{"compound": "amorphous Si0.66Sc0.23La0.11O1.24N0.39", "method": "an ML model of a learned potential", "mass density (ρ) [g/cm^3]": 3.32}
{"compound": "amorphous Si56Mg31Ti13 oxide", "method": "an ML model of a learned potential", "mass density (ρ) [g/cm^3]": 2.59}
{"compound": "amorphous Al2O3-GeO2 (34.2 mol% Al2O3, balance GeO2)", "method": "an ML model of a learned potential", "mass density (ρ) [g/cm^3]": 3.31}
{"compound": "amorphous S59Te21Ga17Si3", "method": "an ML model of a learned potential", "mass density (ρ) [g/cm^3]": 3.53}
{"compound": "amorphous Sc2O3-SiO2-Ta2O5 (40 mol% SiO2 and 20 mol% Ta2O5, balance Sc2O3)", "method": "an ML model of a learned potential", "mass density (ρ) [g/cm^3]": 4.59}
{"compound": "amorphous Se62As25Si13", "method": "an ML model of a learned potential", "mass density (ρ) [g/cm^3]": 3.73}
{"compound": "amorphous Se48S26Ga26", "method": "an ML model of a learned potential", "mass density (ρ) [g/cm^3]": 3.91}
{"compound": "amorphous La2O3/Y2O3-doped SiO2 (2.6 mol% La2O3 and 1.6 mol% Y2O3)", "method": "an ML model of a learned potential", "mass density (ρ) [g/cm^3]": 2.44}